| Formula | Symmetry | Functional | νd |
|---|---|---|---|
| K₃SmMg₉Ta₃As₂O₂₃ | P1̄ | ML-r2SCAN shifted to the HSE06 gap | 21.2 |
| KFeNiBiO5 | Pnma | ML-r2SCAN+U shifted to the HSE06 gap | 8.4 |
| Ac2MgRuO6 | Fm-3m | ML-r2SCAN shifted to the HSE06 gap | 14.8 |
| Ni₂SrI₆ | P3̄1m | ML-r2SCAN+rVV10 shifted to the HSE06 gap | 11.0 |
| CsBaLaO₄ | I4mm | ML-r2SCAN shifted to the HSE06 gap | 32.5 |
| GdY₂In₃O₉ | P6₃cm | ML-r2SCAN shifted to the HSE06 gap | 32.0 |
| BaLuTi₄N₇ | P6₃mc | ML-r2SCAN shifted to the HSE06 gap | 9.3 |
| CsKMg2As2Br12 | P312 | ML-r2SCAN+rVV10 shifted to the HSE06 gap | 11.6 |